Estimates, from a fitted model

Each compound, then its ML-estimated band gap [eV]
Nd6Y2Se3O9 is 3.3
Rb3Sb1.2As0.8Cl9 is 2.7
MnPS is 1.0
Ba2InO3Cl is 3.5
Cd2P3I0.8Br0.2 is 1.9
NiGeW2O9 is 3.2
Mg3InAgSe3S2 is 2.3
BaLi2Ge0.85Si0.15S4 is 3.7
Co2PH2CS1.75O5.25 is 3.1
Y(InS2)3 is 1.3
BaSn3.4Mg0.6Sb12 is 0.37
SbTiBr is 0.55
Ba2As0.75Bi1.25Se5 is 1.1
GeBTe3 is 1.0
Ba3As3ClO10 is 4.9
Ba3InS4Br is 3.4
CsGd1.99Sc0.01Ag3Te5 is 1.2
YCuTe1.88Se0.12 is 0.8
Be(CrS2)2 is 1.5
rhombohedral GeP2Se6 (R3, #146) is 1.8
cubic Sm2Se0.4Ti1.6O7 (Fd-3m, #227) is 3.4
CsAlS2 is 4.7
Y3SeCl3O6 is 4.3
Rb2PtBr6 is 1.8
LiInGe2Se6 is 2.2
Sr2Zn3(NO)2 is 2.0
In1.7Ga0.3HgSe4 is 1.5
CaMg1.5Zn0.5N2 is 2.8
LaTl0.06Cu2.94Se3 is 1.2
Sr3AlCuS8 is 2.3
S3Pb3ClO8 is 3.8
monoclinic PCu0.16O1.84 (P2_1/c, #14) is 3.0